Estimated by a model fitted to DFT

compound, method, work of separation [J/m²]
Nb (111) [Im-3m] on top of Fe3Si (111) [Fm-3m], ML-predicted r²SCAN+rVV10, 4.67
LaYO3 (100) [Pnma] on top of Ag3PO4 (110) [P-43n], ML-predicted r²SCAN+rVV10, 1.27